These calculated values have been blurred a little, so none is exact

{"formula": "anatase TiO2", "sg": "I41/amd", "case": "O vacancy paired with interstitial H", "xc": "approximate HSE06", "remark": "the atom fills the vacancy", "Fermi-level-dependent binding energy at the conduction band's bottom [eV]": 0.83}
{"formula": "polar orthorhombic HfO2", "case": "nearest-neighbour configuration of substitutional Mg on the Hf site and Sr at a site normally held by Hf", "xc": "approximate HSE06", "binding energy with the Fermi level at the conduction band's bottom [eV]": -0.7}
{"formula": "diamond", "case": "first-neighbour pair formed by a single B atom replacing C and one As atom in place of a host C atom", "xc": "approximate HSE06", "binding energy in the neutral charge state [eV]": 5.08}
{"formula": "diamond cubic Si", "sg": "Fd-3m", "case": "one Sn atom in place of a host Si atom with As occupying one Si site as its nearest neighbour", "xc": "approximate HSE06", "binding energy with pair and constituents neutral [eV]": 0.23}
{"formula": "4H-SiC", "sg": "P63mc", "case": "F_i defect and a single Be atom replacing Si side by side", "xc": "approximate HSE06", "remark": "Be_Si–F_i can rearrange into a lower defect", "binding energy (positive if they attract) (Fermi level at the conduction band's bottom) [eV]": -1.07}
{"formula": "α-Al2O3", "case": "first-neighbour pair formed by N occupying one O site and the H interstitial", "xc": "approximate HSE06", "neutral complex dissociation energy [eV]": 5.82}
{"formula": "Hf0.5Zr0.5O2 in hafnia's polar orthorhombic form, with Hf and Zr in alternate (001) planes", "case": "1NN complex of the H_i defect with Ta on the Hf sublattice", "xc": "approximate HSE06", "defect-pair binding energy for Ta_Hf(+1) + H_i(+1) → Ta_Hf–H_i(+2) [eV]": -0.26}
{"formula": "wurtzite GaN", "case": "Fe_Ga substitutional defect immediately neighbouring Be substituting for Ga", "xc": "approximate HSE06", "binding energy (positive if they attract) (Be_Ga(0) + Fe_Ga(0) → Be_Ga–Fe_Ga(0)) [eV]": -0.04}
{"formula": "wurtzite AlN", "case": "nearest-neighbour pair of a single S atom replacing N and substitutional Y on the Al site", "xc": "approximate HSE06", "energy lowering upon pairing, S_N(0) + Y_Al(0) → S_N–Y_Al(0) [eV]": -0.42}
{"formula": "baddeleyite (ZrO2)", "case": "nearest-neighbor pair of a V_O vacancy and germanium in place of one zirconium atom", "xc": "approximate HSE06", "binding energy (positive if they attract) (Ge_Zr(0) + v_O(+2) → Ge_Zr–v_O(+2)) [eV]": 0.51}
{"formula": "wurtzite ZnO", "case": "F substituting O and migrating via a O vacancy in the +1 charge state", "xc": "approximate r2SCAN", "activation energy for migration (within the (0 0 1) plane) [eV]": 2.4}
{"formula": "c-BN", "case": "nearest-neighbour configuration of a single S atom replacing N and a vacant B site", "xc": "approximate HSE06", "remark": "S_N–v_B(0) has rearranged away from the named sites", "binding energy of the neutral pair [eV]": 7.52}
{"formula": "hexagonal La2O3", "case": "Sr on La's site next to Y on La's site", "xc": "approximate HSE06", "binding energy of the neutral pair [eV]": 0.08}
{"formula": "zinc-blende GaAs", "case": "single Te atom replacing As immediately neighbouring a vacancy left by a missing Ga atom", "xc": "approximate HSE06", "transition level above valence band (0/-1) [eV]": 0.55}
{"formula": "HfSiO4", "sg": "I41/amd", "case": "yttrium in place of one hafnium atom beside a N_O substitution", "xc": "approximate HSE06", "ε(-1/-2) above the valence band maximum [eV]": 2.35}
{"formula": "ZB InP", "case": "C occupying one P site and the C-on-P substitution side by side", "xc": "approximate HSE06", "remark": "at or just beyond a band edge in HSE06", "CBM-referenced depth of ε(+4/+2) [eV]": 1.36}
{"formula": "bixbyite Y2O3", "case": "Pd_int in charge state 0", "xc": "approximate r2SCAN", "migration barrier (in all three dimensions) [eV]": 0.26}
{"formula": "Si2N2O", "case": "H_int^-1, orthorhombic", "xc": "approximate r2SCAN", "migration energy (along [0 1 0]) [eV]": 1.22}
{"formula": "CdTe", "sg": "F-43m", "case": "interstitial In atoms in the +1 charge state, zinc-blende", "xc": "approximate r2SCAN", "long-range migration barrier (in all three dimensions) [eV]": 0.49}